Q: What does ML-HSE give for Be2PrSmO5 (P2_1/c, No. 14) (remark: 4f levels left out)?
A: The estimated electronic band gap E_g with SOC included is 5.86 eV.